formula & space group & theory & electronic polarisability [Å³ per formula unit] \\
\hline
ZnGa$_{2}$Te$_{3}$O & P1 & ML-HSE06 & 30 \\
RbScO2 & R-3m & ML-HSE06 & 6.4 \\
Ba$_{2}$LaLu$_{3}$O$_{8}$ & Pnma & ML-HSE06 & 26 \\
Sb2S5 & C2/c & ML-HSE06 & 32 \\
K4VBr6 & R-3c & ML-HSE06 & 31 \\
Pb$_{2}$GaAsO$_{6}$ & Fm-3m & ML-HSE06 & 16 \\
CsC$_{4}$N$_{5}$ & P2$_{1}$/c & ML-HSE06 & 14 \\
Na2Li2B2O5 & Cmcm & ML-r2SCAN & 8 \\
SrCaSmBiO$_{6}$ & Pc & ML-r²SCAN and r²SCAN+rVV10 & 18 \\
Zn$_{2}$Ge$_{3}$O$_{8}$ & P6$_{3}$mc & ML-r2SCAN & 16 \\
bismuth copper oxytelluride & P4/nmm & ML-HSE06 & 15 \\
TlCo3S5 & P21/m & ML-HSE06 & 29 \\